Ca4Lu6O13 (Iba2) by ML-r2SCAN shifted to the HSE06 gap → direct optical absorption onset E_onset at 1 μm⁻¹ 5.04 eV
EuMg3(BF4)8 (C2/m) by ML-r2SCAN+rVV10 shifted to the HSE06 gap → direct optical absorption onset E_onset at 1 μm⁻¹ 6.09 eV
Ag2PtCl6 (R-3) by ML-r2SCAN+rVV10 shifted to the HSE06 gap → direct optical absorption onset E_onset at 1 μm⁻¹ 2.97 eV
KSrBiBr6 (#163) by ML-r2SCAN+rVV10 shifted to the HSE06 gap → direct optical absorption onset E_onset at 1 μm⁻¹ 4.51 eV
Mg2ZnS3 (#43) by ML-r2SCAN shifted to the HSE06 gap → direct optical absorption onset E_onset at 1 μm⁻¹ 4.14 eV
P10H8Sn2 (P21/c) by ML-r2SCAN+rVV10 shifted to the HSE06 gap → direct optical absorption onset E_onset at 1 μm⁻¹ 2.24 eV
ordered Ca2Mg0.5Cd0.5Br6 (#1) by ML-r2SCAN shifted to the HSE06 gap with spin–orbit coupling → direct optical absorption onset E_onset at 1 μm⁻¹ 4.48 eV
Ca3Hg3I8Br4 (#218) by ML-r2SCAN+rVV10 shifted to the HSE06 gap → direct optical absorption onset E_onset at 1 μm⁻¹ 2.91 eV
Rb2SrPa2Si2S12 (#63) by ML-r2SCAN+rVV10 shifted to the HSE06 gap → direct optical absorption onset E_onset at 1 μm⁻¹ 2.71 eV
FeCr3(OH)6Cl2 (#166) by ML-r2SCAN+U shifted to the HSE06 gap → direct optical absorption onset E_onset at 1 μm⁻¹ 3.73 eV
Cs2Ca2CdBr6 (#9) by ML-r2SCAN+rVV10 shifted to the HSE06 gap → direct optical absorption onset E_onset at 1 μm⁻¹ 3.86 eV
B6H3ClN2O5 (#4) by ML-r2SCAN+rVV10 shifted to the HSE06 gap → direct optical absorption onset E_onset at 1 μm⁻¹ 6.71 eV
In2HfF11 (Ibam) by ML-r2SCAN shifted to the HSE06 gap → direct optical absorption onset E_onset at 1 μm⁻¹ 3.04 eV
Ir4S3Cl4 (Fdd2) by ML-r2SCAN+rVV10 shifted to the HSE06 gap → direct optical absorption onset E_onset at 1 μm⁻¹ 2.00 eV
Ba2SiSe4 (P21/m) by ML-r2SCAN+rVV10 shifted to the HSE06 gap → direct optical absorption onset E_onset at 1 μm⁻¹ 3.49 eV
Ce6Hf2Bi2O19 (#2) by ML-r2SCAN shifted to the HSE06 gap → direct optical absorption onset E_onset at 1 μm⁻¹ 2.98 eV